{"formula": "MgAs4", "sg": "P41212", "xc": "ML-HSEsol", "static dielectric constant κ": 13.4}
{"formula": "SnNiLa2S6", "sg": "C2/m", "xc": "ML-DFT (r2SCAN)", "static dielectric constant κ": 21.7}